Properties predicted by machine learning (not calculations).

Ti3Hf–amorphous HfSiO4 interface by ML-r²SCAN (remark: a learned potential made the glass) → unrelaxed work of separation 3.27 J/m²
crystalline Au3Cu on amorphous HfO2 by ML-r²SCAN (remark: a learned potential made the glass) → unrelaxed work of separation 0.60 J/m²
crystalline AlTa–amorphous Al2O3 interface by ML-r²SCAN (remark: a learned potential made the glass) → unrelaxed work of separation 2.46 J/m²
crystalline HfTiC2–amorphous ZrO2 interface by ML-r²SCAN (remark: a learned potential made the glass) → unrelaxed work of separation 2.05 J/m²
largely disordered AuHf on amorphous HfSiO4 with 7 O/nm² between them by ML-r²SCAN (remark: a learned potential made the glass) → unrelaxed work of separation 2.92 J/m²
crystalline TaVN2–amorphous ZrO2 interface, with 7 O/nm² at the interface by ML-r²SCAN (remark: a learned potential made the glass) → unrelaxed work of separation 4.10 J/m²
crystalline Hf3Pd–amorphous SiO2 interface by ML-r²SCAN (remark: a learned potential made the glass) → unrelaxed work of separation 3.20 J/m²
C3Be on amorphous ZrO2 by ML-r²SCAN (remark: a learned potential made the glass) → unrelaxed work of separation 2.45 J/m²
WZr on amorphous ZrO2 by ML-r²SCAN (remark: a learned potential made the glass) → unrelaxed work of separation 3.81 J/m²
crystalline Pd–amorphous HfO2 interface, with 7 O/nm² at the interface by ML-r²SCAN (remark: a learned potential made the glass) → unrelaxed work of separation 1.80 J/m²
V3Ta–amorphous ZrO2 interface by ML-r²SCAN (remark: a learned potential made the glass) → unrelaxed work of separation 3.94 J/m²
largely disordered PbTi–amorphous Al2O3 interface, with 7 O/nm² at the interface by ML-r²SCAN (remark: a learned potential made the glass) → unrelaxed work of separation 2.67 J/m²
Sn–amorphous ZrO2 interface, with 7 O/nm² at the interface by ML-r²SCAN (remark: a learned potential made the glass) → unrelaxed work of separation 2.76 J/m²
crystalline IrRu–amorphous SiO2 interface by ML-r²SCAN (remark: a learned potential made the glass) → unrelaxed work of separation 0.61 J/m²
crystalline Ta3ZrN4–amorphous HfO2 interface by ML-r²SCAN (remark: a learned potential made the glass) → unrelaxed work of separation 1.16 J/m²
Co3Ta–amorphous SiO2 interface by ML-r²SCAN (remark: a learned potential made the glass) → unrelaxed work of separation 1.37 J/m²
crystalline MoVN2–amorphous Al2O3 interface, with 2 O/nm² at the interface by ML-r²SCAN (remark: a learned potential made the glass) → unrelaxed work of separation 2.39 J/m²
crystalline MoWC2–amorphous Al2O3 interface by ML-r²SCAN (remark: a learned potential made the glass) → unrelaxed work of separation 0.96 J/m²
Ni3Ga–amorphous Al2O3 interface by ML-r²SCAN (remark: a learned potential made the glass) → unrelaxed work of separation 1.14 J/m²
crystalline Hf3NbN4–amorphous ZrO2 interface by ML-r²SCAN (remark: a learned potential made the glass) → unrelaxed work of separation 2.94 J/m²
crystalline W3MoC4–amorphous HfSiO4 interface, with 4.5 O/nm² at the interface by ML-r²SCAN (remark: a learned potential made the glass) → unrelaxed work of separation 1.90 J/m²
crystalline Cu3Ni–amorphous HfO2 interface by ML-r²SCAN (remark: a learned potential made the glass) → unrelaxed work of separation 1.09 J/m²
Tl3Ni–amorphous SiO2 interface by ML-r²SCAN (remark: a learned potential made the glass) → unrelaxed work of separation 0.09 J/m²
In–amorphous Al2O3 interface by ML-r²SCAN (remark: a learned potential made the glass) → unrelaxed work of separation 0.38 J/m²